Within ML-r²SCAN with HSE06 band edges, the Nb₃Ir/SiGe(110) interface (remark: this method failed a lab check) is found to have an electron barrier of 0.60 eV.

the interface between Mn₃V and HfO₂ was studied in ML-r²SCAN (remark: a learned potential made the glass; this method failed a lab check), where its effective work function equals 3.95 eV.

Within ML-r²SCAN with HSE06 band edges, a missing Zr atom in rhombohedral Zr₇Ca₂O₁₆ (R3̄) (in the growth that favours it most) (remark: further charges may be stable) is found to have a formation energy with Fermi level in mid gap of 2.39 eV.

Within ML-r²SCAN, orthorhombic AlTa₇ (Cmmm) is found to have a formation energy of -0.05 eV/atom.